Rough figures, taken from calculations and perturbed at random.

The approximate HSE value of the binding energy E_b (positive means attraction) for neutral defects for a Li–Mg defect pair (Liᵢ–Mg_Hf) in monoclinic hafnium(IV) oxide (#14) is about 4.57 eV.
Within approximate HSE, the binding energy E_b (positive means attraction) for neutral defects for an O–B defect pair (Oᵢ–B_C) in 4H-carborundum comes to 1.88 eV.
Using approximate HSE, we find that the binding energy E_b (positive means attraction) for neutral defects for N on O's site next to Zn on Cu's site in Cu2O (Pn-3m) is about 1.75 eV.
For the binding energy E_b (positive means attraction) for neutral defects for a vacancy–Re defect pair (V_Mo–Re_Mo) in 2H-moly disulfide (remark: the donor level of Re_Mo is probably too deep), the approximate HSE value is about 1.37 eV.
With exchange and correlation described by approximate HSE, the binding energy E_b (positive means attraction) for neutral defects for a P–Cl defect pair (P_C–Cl_C) in 4H-carborundum (#186) is 0.40 eV.
Property: binding energy E_b (positive means attraction) for neutral defects; system: a Ga–As defect pair (Ga_Ge–As_Ge) in argutite (germanium(IV) oxide); approximate HSE value: about 4.51 eV.
We report the approximate HSE binding energy E_b (positive means attraction) for neutral defects for a H–Ta defect pair (Hᵢ–Ta_W) in 2H-tungsten(IV) sulfide as about 2.0 eV.
